Machine-learning estimates, not calculations

LaTe (100) (Fm-3m)/Au (111) (Fm-3m) stack; ML-predicted r2SCAN+rVV10; work of separation 1.8 J m⁻²
Ce(111) on MgB-ended MgB2(10−14) (aluminium diboride structure); ML-predicted r2SCAN+rVV10 (remark: this method has passed no lab check, and failed one on pairs that react); work of separation 2.9 J m⁻²
P63/mcm Hf5Si3(0001) on Cmcm LaRh(010); ML-predicted r2SCAN+rVV10; work of separation 2.3 J m⁻²
Sr2NI (0001) (R-3m)/BaSnO3 (100) (Pm-3m) stack; ML-predicted r2SCAN+rVV10; work of separation 0.2 J m⁻²
interface between Pb (111) and ZnF2 (110); ML-predicted r2SCAN+rVV10 (remark: this method failed a lab check: a work of adhesion's change between two substrates); work of separation 0.4 J m⁻²
Pm-3m CoGa(111) on F-43m InP(111)A; ML-predicted r2SCAN+rVV10 (remark: this method failed a lab check: work of separation); work of separation 2.9 J m⁻²
LaRh2 (100) (Fd-3m)/Zr3Si (100) (P42/n) stack; ML-predicted r2SCAN+rVV10; work of separation 3.9 J m⁻²
Ni3Si (110) (Pm-3m)/BaSnO3 (110) (Pm-3m) stack; ML-predicted r2SCAN+rVV10 (remark: this method failed a lab check: work of separation); work of separation 2.3 J m⁻²
AuSn (0001) (P63/mmc)/YB2 (10-10) (P6/mmm) stack; ML-predicted r2SCAN+rVV10; work of separation 3 J m⁻²
ThNi2 (10-11) (P6/mmm)/Nb5Si3 (100) (I4/mcm) stack; ML-predicted r2SCAN+rVV10; work of separation 3.5 J m⁻²
R-3m Ba3Nb2O8(0001) on Pmn21 Cu2CdSiS4(110); ML-predicted r2SCAN+rVV10; work of separation 0.6 J m⁻²
C2/m Y2Si2O7(110) on Fm-3m CaF2(111); ML-predicted r2SCAN+rVV10; work of separation 1.2 J m⁻²
TbMg (110) (Pm-3m)/Ti3InN (100) (Pm-3m) stack; ML-predicted r2SCAN+rVV10; work of separation 2.4 J m⁻²
CaZnF4 (001) (I41/a)/GaP (100) (F-43m) stack; ML-predicted r2SCAN+rVV10; work of separation 1 J m⁻²
Pd(001) on Sc-ended ScB2(0001) (aluminium diboride structure); ML-predicted r2SCAN+rVV10 (remark: this method has passed no lab check, and failed one on pairs that react); work of separation 5.2 J m⁻²
ThRh3 (100) (Pm-3m)/ThNi2 (0001) (P6/mmm) stack; ML-predicted r2SCAN+rVV10; work of separation 4.6 J m⁻²
AgAlO2 (10-10) (P63/mmc)/SnS2 (0001) (P-3m1) stack; ML-predicted r2SCAN+rVV10; work of separation 0.3 J m⁻²
P42/mnm TiO2(110) on P42/mnm MnO2(110); ML-predicted r2SCAN+rVV10; work of separation 2.7 J m⁻²
Pt2Ge3 (100) (Pnma)/LaBr3 (10-10) (P63/m) stack; ML-predicted r2SCAN+rVV10 (remark: this method failed a lab check: work of separation); work of separation 0.5 J m⁻²
GaN (100) (F-43m)/NaScO2 (10-14) (R-3m) stack; ML-predicted r2SCAN+rVV10; work of separation 1.5 J m⁻²
ZrSiS (001) (P4/nmm)/TiW (100) (Fd-3m) [bcc (100)] stack; ML-predicted r2SCAN+rVV10; work of separation 2.3 J m⁻²
Sr2Ru3O10 (10-1) (C2/m)/GaP (110) (F-43m) stack; ML-predicted r2SCAN+rVV10 (remark: this method failed a lab check: work of separation); work of separation 2 J m⁻²
Nb5Se4 (110) (I4/m)/ZrO2 (110) (Pca21) stack; ML-predicted r2SCAN+rVV10 (remark: this method failed a lab check: work of separation); work of separation 1.2 J m⁻²
TaC (100) (Fm-3m)/BaGeF6 (11-20) (R-3m) stack; ML-predicted r2SCAN+rVV10 (remark: this method failed a lab check: work of separation); work of separation 0.7 J m⁻²
Ta (100) (Im-3m)/RuSb2 (101) (Pnnm) stack; ML-predicted r2SCAN+rVV10 (remark: this method failed a lab check: work of separation); work of separation 3.5 J m⁻²
Cu (100) (Fm-3m)/WSi2 (101) (I4/mmm) stack; ML-predicted r2SCAN+rVV10; work of separation 3.2 J m⁻²
I41/amd ScPO4(100) on P63/mmc Al5C3N(0001); ML-predicted r2SCAN+rVV10; work of separation 0.9 J m⁻²
NbRu (111) (P4/mmm)/Ni3B (001) (Pnma) stack; ML-predicted r2SCAN+rVV10; work of separation 5.1 J m⁻²
Pt3Si (10-1) (C2/m)/V2AlC (0001) (P63/mmc) stack; ML-predicted r2SCAN+rVV10; work of separation 4.6 J m⁻²
VB (010) (Cmcm)/V2AlC (0001) (P63/mmc) stack; ML-predicted r2SCAN+rVV10; work of separation 6.1 J m⁻²
Nb3Te (110) (Pm-3n)/MgSc2S4 (110) (Fd-3m) stack; ML-predicted r2SCAN+rVV10 (remark: this method failed a lab check: work of separation); work of separation 2.2 J m⁻²
V3Sb (110) (Pm-3n)/PtCoO2 (0001) (R-3m) stack; ML-predicted r2SCAN+rVV10; work of separation 7.2 J m⁻²